Rough figures, taken from calculations and perturbed at random

At the approximate HSE06 level, aluminum substituting for silicon paired with boron in place of one carbon atom in 4H-SiC shows a charge-neutral pair binding energy of 1.1 eV.

At the approximate HSE06 level, a nearest-neighbor pair of molybdenum in place of one indium atom and carbon replacing an oxygen atom in c-In2O3 (remark: C_O(+6) may not be converged; a level of C_O–Mo_In may be missing) shows a binding energy when E_F lies at mid-gap of -2.52 eV.

According to approximate HSE06, P substituting for Si paired with the Si vacancy in β-Si3N4 (remark: P_Si–v_Si(-5) may not be converged; P_Si–v_Si can rearrange into a lower defect; some electrons of P_Si(-3) may be the host's own; v_Si(-4) may not be converged; v_Si can rearrange into a lower defect) has a binding energy when E_F lies at the conduction band's bottom of -2.22 eV.

At the approximate HSE06 level, Si in place of one Hf atom next to substitutional Sr on the Hf sublattice in HfO2 [Pca21] (remark: the host may rearrange around Si_Hf–Sr_Hf(0)) shows a neutral complex dissociation energy of 1.29 eV.